Surrogate-model predictions

4H-SiC, Be on C's site next to interstitial O by ML-predicted HSE06 (remark: shallow levels aren't counted) -> depth of the +1/0 level below the CBM 2.55 eV